Machine-learning estimates (not calculations):

We ran ML-r2SCAN shifted to the HSE06 gap on Rb3KMg2Sn2 (Pm) and found that its refractive index at long wavelengths is 3.29.

When Ge23RuN32 (P-43m) is calculated with ML-r2SCAN shifted to the HSE06 gap, the refractive index at long wavelengths is 2.38.